Estimates for ideal, clean interfaces

cubic AuZn(100)/benitoite-type BaTiSi3O9(0001) junction; estimated r2SCAN+rVV10 (remark: this method failed a lab check: work of separation); work of separation: 1.33 J m⁻²
Hf(0001) on top of orthorhombic perovskite-structured NaTaO3(001); estimated r2SCAN+rVV10 (remark: this method failed a lab check: a work of adhesion's change between two substrates); work of separation: 2.39 J m⁻²
D0a TaNi3(010)/monoclinic Ni3Sn4(001) junction; estimated r2SCAN+rVV10; work of separation: 3.34 J m⁻²
P-3m1 ZrTe2(0001) on I41md NbAs(103); estimated r2SCAN+rVV10; work of separation: 0.53 J m⁻²
oP10-CrB4(100)/cubic PbSe(110) junction; estimated r2SCAN+rVV10 (remark: this method failed a lab check: work of separation); work of separation: 2.14 J m⁻²
cubic ZrRh3(110)/rhombohedral SrCN2(01-12) junction; estimated r2SCAN+rVV10 (remark: this method failed a lab check: work of separation); work of separation: 1.7 J m⁻²
C2/m Ta2Te3(20-1) on I4/mcm Hf2Ge(112); estimated r2SCAN+rVV10; work of separation: 1.35 J m⁻²
orthorhombic YGe(010)/rhombohedral Pt2Te3(0001) junction; estimated r2SCAN+rVV10; work of separation: 1.26 J m⁻²
TiAl(101) on Al-ended Ti3AlC2(0001) (312 MAX structure); estimated r2SCAN+rVV10 (remark: this method has passed no lab check, and failed one on pairs that react); work of separation: 3.16 J m⁻²
fluorite-type PrH2(111)/trigonal CaZn2P2(10-11) junction; estimated r2SCAN+rVV10 (remark: this method failed a lab check: work of separation); work of separation: 0.91 J m⁻²
fcc Rh(110)/D0a TaNi3(100) junction; estimated r2SCAN+rVV10; work of separation: 4.88 J m⁻²
Fd-3m YIr2(111) on Pmmn Cu3Sn(100); estimated r2SCAN+rVV10; work of separation: 3.27 J m⁻²
tetragonal ZnGeAs2(101)/tetragonal ZnCN2(110) junction; estimated r2SCAN+rVV10; work of separation: 0.49 J m⁻²
antifluorite Na2O(110)/orthorhombic Sr2Nb2O7(010) junction; estimated r2SCAN+rVV10; work of separation: 1.35 J m⁻²
Pm-3m TiTc(110) on P-3m1 Sb2Te(0001); estimated r2SCAN+rVV10; work of separation: 1.79 J m⁻²
orthorhombic CuTe(001)/β-SiB3(010) junction; estimated r2SCAN+rVV10 (remark: this method failed a lab check: work of separation); work of separation: 0.65 J m⁻²
cubic HfN(100)/tetragonal ZnF2(100) junction; estimated r2SCAN+rVV10 (remark: this method failed a lab check: work of separation); work of separation: 2.47 J m⁻²
orthorhombic ScGe2(010)/bcc V(100) junction; estimated r2SCAN+rVV10; work of separation: 3.92 J m⁻²
P63/m Nb3S4(10-10) on P4/nmm ZrSiS(001); estimated r2SCAN+rVV10; work of separation: 1.11 J m⁻²
monoclinic Pt6Si5(001)/hexagonal MnSb(10-11) junction; estimated r2SCAN+rVV10; work of separation: 2.43 J m⁻²
tetragonal MgH2(110)/cubic SnF3(100) junction; estimated r2SCAN+rVV10; work of separation: 0.84 J m⁻²
hexagonal Zn(0001)/cubic Si(100) junction; estimated r2SCAN+rVV10 (remark: this method failed a lab check: work of separation); work of separation: 1.45 J m⁻²
hexagonal Hf3Al3C5(0001)/rhombohedral PtTe(0001) junction; estimated r2SCAN+rVV10; work of separation: 1.51 J m⁻²
cubic Yb(111)/monoclinic TaSb2(10-1) junction; estimated r2SCAN+rVV10; work of separation: 2.05 J m⁻²
R3m GeTe(11-20) on F-43m LiZnN(110); estimated r2SCAN+rVV10; work of separation: 0.91 J m⁻²
hexagonal Ti(0001)/cubic Rb2Se(110) junction; estimated r2SCAN+rVV10 (remark: this method failed a lab check: work of separation); work of separation: 1.04 J m⁻²
P63/mmc Hf(0001) on Fm-3m PbS(111); estimated r2SCAN+rVV10 (remark: this method failed a lab check: work of separation); work of separation: 2.75 J m⁻²
Sb(0001) on LaPO4(001) (monazite structure); estimated r2SCAN+rVV10 (remark: this method failed a lab check: a work of adhesion's change between two substrates); work of separation: 0.32 J m⁻²
anti-ThCr2Si2-type La2BiO2(101)/rhombohedral LaSb5O12(10-14) junction; estimated r2SCAN+rVV10 (remark: this method failed a lab check: work of separation); work of separation: 1.99 J m⁻²
P63/mmc PtSn(10-10) on P-4m2 InGaP2(100) [zincblende (110)]; estimated r2SCAN+rVV10 (remark: this method failed a lab check: work of separation); work of separation: 1.74 J m⁻²
Cu(001) on top of B-type pentoxide-structured Ta2O5(100); estimated r2SCAN+rVV10 (remark: this method failed a lab check: a work of adhesion's change between two substrates); work of separation: 1 J m⁻²
NaTl-type LiGa(100)/rhombohedral MoB2(10-14) junction; estimated r2SCAN+rVV10; work of separation: 2.24 J m⁻²